The numbers that follow are not calculations or measurements: all are machine-learned estimates of what the specified method would give. Some random noise has been added.

In the case of zinc-blende ZnSe containing As substituting for Se and a single Cl interstitial as nearest neighbours, the binding energy (cost of moving the two defects far apart, all species neutral) from ML-estimated HSE06 is 2.14 eV.
For interstitial Li with a single Sr atom replacing Zn as its nearest neighbour in ZnO (P63mc) (remark: all defects neutral), the binding energy expected from ML-estimated HSE06 is about 0.6 eV.
The entry for a complex of one Al atom in an interstitial position and H substituting for Ge at nearest-neighbour separation in SiGe (F-43m) records the ML-estimated HSE06 binding energy (cost of moving the two defects far apart, all species neutral) as 4.3 eV.
The entry for the nearest-neighbour configuration of a single Ni interstitial and a single Li atom replacing Si in silicon (remark: all defects neutral) records the ML-estimated HSE06 pair binding energy as 2.23 eV.
At the ML-estimated HSE06 level, the complex binding energy (sum of the two neutral formation energies minus that of the neutral pair) for a single H interstitial and one Hf atom in an interstitial position on neighbouring sites in In2O3 is 0.3 eV.
If you need the pair stabilization energy (energy saved by combining two neutral defects into a neutral complex) for a complex of the B-on-Ge substitution and the Ag_Ge substitutional defect at nearest-neighbour separation in SiGe, ML-estimated HSE06 gives 0.8 eV.
